Neural-network predictions for real and hypothetical materials:

ML-r²SCAN+rVV10 run on Pt3Sn(111)/Li-terminated LiAlO2(101) (γ-LiAlO2 type) stack (remark: this method failed a lab check) finished: ideal work of separation = 0.83 J/m2